Surrogate-model predictions

| compound | method | remark | work of separation [J/m²] |
|---|---|---|---|
| Re(0001) (P63/mmc) with a NbTe4(111) (P4/mcc) overlayer | ML-predicted r²SCAN+rVV10 | - | 2.34 |
| Pm-3m MgAg(100) on F-43m SiC(110) | ML-predicted r²SCAN+rVV10 | this method failed a lab check: work of separation | 2.14 |
| CoGe2(111) (Cmce) with a Nb2C(100) (Pnma) overlayer | ML-predicted r²SCAN+rVV10 | - | 3.02 |
| SrHg(100) (Pm-3m) with a NdTe(100) (Fm-3m) overlayer | ML-predicted r²SCAN+rVV10 | - | 0.95 |
| MgAl2C2(10-11) (P-3m1) with a RbAlF4(100) (P4/mbm) overlayer | ML-predicted r²SCAN+rVV10 | - | 0.69 |
| Fe2O3(01-12) (R-3c) with a GeO2(10-10) (P3121) overlayer | ML-predicted r²SCAN+rVV10 | - | 2.48 |
| MgTiO3(01-12) (R-3) with a CaWO4(001) (I41/a) overlayer | ML-predicted r²SCAN+rVV10 | - | 1.65 |
| Fm-3m SrO(100) on I4/mmm SnF4(001) | ML-predicted r²SCAN+rVV10 | - | 0.43 |
| SrZn2P2(0001) (P-3m1) with a La2O2S(0001) (P-3m1) overlayer | ML-predicted r²SCAN+rVV10 | - | 1.6 |
| MoO2(100) (P21/c) with a Nb3S4(11-20) (P63/m) overlayer | ML-predicted r²SCAN+rVV10 | - | 0.63 |
| ScAlN2(100) (Pmc21) [wurtzite (11-20)] with a TiSi2(010) (Fddd) overlayer | ML-predicted r²SCAN+rVV10 | this method failed a lab check: work of separation | 1.95 |
| Pnma TiSi(110) on P6/mmm BaAg5(11-21) | ML-predicted r²SCAN+rVV10 | - | 1.83 |
| Fd-3m LaMg2(100) on P6/mmm NbAu2(11-20) | ML-predicted r²SCAN+rVV10 | - | 2.89 |
| Ba2Bi2O5(10-1) (P21/c) with a Hf(10-11) (P63/mmc) overlayer | ML-predicted r²SCAN+rVV10 | this method failed a lab check: work of separation | 2.88 |
| AuZn(111) (Pm-3m) with a Ta2AlC(0001) (P63/mmc) overlayer | ML-predicted r²SCAN+rVV10 | - | 3.7 |
| GeAsSe(001) (Pnna) with a TiAl(101) (P4/mmm) overlayer | ML-predicted r²SCAN+rVV10 | this method failed a lab check: work of separation | 1.62 |
| HfS3(001) (P21/m) with a KDyS2(10-14) (R-3m) overlayer | ML-predicted r²SCAN+rVV10 | - | 0.32 |
| ZrO2(001) (P42/nmc) with a BiF3(010) (Pnma) overlayer | ML-predicted r²SCAN+rVV10 | - | 1.4 |
| Pm-3m SrZrO3(100) on Fm-3m LuN(100) | ML-predicted r²SCAN+rVV10 | - | 1.45 |
| P-6m2 WC(10-10) on Pnma Ni2Ge(101) | ML-predicted r²SCAN+rVV10 | - | 3.53 |
| Pbcn Rh2S3(100) on P4/nmm ThOS(001) | ML-predicted r²SCAN+rVV10 | - | 0.62 |
| Sr(001) on B-ended HfB2(0001) | ML-predicted r²SCAN+rVV10 | this method has passed no lab check, and failed one on pairs that react | 2.97 |
| P42/mnm RuO2(100) on R-3c LaAlO3(11-20) | ML-predicted r²SCAN+rVV10 | this method failed a lab check: work of separation | 2.57 |
| BaTiO3(110) (P4mm) with a Mo3Ge(110) (Pm-3n) overlayer | ML-predicted r²SCAN+rVV10 | this method failed a lab check: work of separation | 2.14 |
| LaZn5(10-10) (P6/mmm) with an Ir4Si5(100) (P21/m) overlayer | ML-predicted r²SCAN+rVV10 | - | 2.47 |
| ScAl3(111) (Pm-3m) with an YCu5(10-10) (P6/mmm) overlayer | ML-predicted r²SCAN+rVV10 | - | 2.65 |
| InNbO4(110) (P2/c) with a FeNi(001) (P4/mmm) overlayer | ML-predicted r²SCAN+rVV10 | this method failed a lab check: work of separation | 2.04 |
| CaSnO3(10-14) (R-3) with a Hf3AlN(010) (Cmcm) overlayer | ML-predicted r²SCAN+rVV10 | this method failed a lab check: work of separation | 3.34 |
| MoS2(0001) (P63/mmc) with an YPt2(110) (Fd-3m) overlayer | ML-predicted r²SCAN+rVV10 | this method failed a lab check: work of separation | 1.39 |
| ScAuSn(110) (F-43m) with an Ir2P(110) (Fm-3m) overlayer | ML-predicted r²SCAN+rVV10 | this method failed a lab check: work of separation | 3.22 |
| Ca2ZnN2(001) (I4/mmm) with a WN(10-10) (P-6m2) overlayer | ML-predicted r²SCAN+rVV10 | this method failed a lab check: work of separation | 0.96 |
| PtCoO2(0001) (R-3m) with a MgAu(110) (Pm-3m) overlayer | ML-predicted r²SCAN+rVV10 | - | 4.16 |